Compound & Space group & Case & Functional & Remark & Result \\
\hline
(001)-oriented RhSe$_2$ surface & #62 & - & ML-DFT-r2SCAN & - & work function φ 5.29 eV \\
CsO$_3$ & #140 & - & ML-r²SCAN, with HSE06's ε∞ & - & total (electronic + ionic) dielectric constant 5.35 \\
Cr$_3$Mo on top of a-ZrO$_2$ & - & - & ML-DFT-r2SCAN & a learned potential made the glass; this method failed a lab check & effective work function 4.06 eV \\
Pd$_8$Se & #166 & - & ML-DFT-r2SCAN & - & bulk elastic modulus 163 GPa \\
Tl$_2$TeO$_6$ & #150 & - & ML-DFT-HSE06 & - & high-frequency dielectric constant 4.91 \\
(110)-oriented CrNi$_{20}$Ga$_2$B$_6$ surface & #225 & - & ML-DFT-r2SCAN & - & energy of adsorption of OH (r²SCAN meta-GGA) -1.08 eV \\
Ge & #64 & dilute point defect B$_{Ge}$ & ML-r²SCAN+rVV10 & - & dissolution energy from the elemental solute 0.94 eV \\
KNa$_3$WO$_5$ & #12 & - & ML-DFT-HSE06 & - & high-frequency dielectric constant 2.73 \\